Surrogate-model predictions

formula & space group & method & vib. free energy (298 K) [meV/atom] \\
\hline
Sb2Se5 & C2/c & ML-r²SCAN+rVV10 & -58 \\
Hg2MgZnSe4 & I-42m & ML-r²SCAN & -52 \\
lanthanum yttrium copper telluride La$_3$YCu$_4$Te$_8$ & Pm & ML-r²SCAN & -58 \\
BiSbTe4 & C2/m & ML-r²SCAN+rVV10 & -76 \\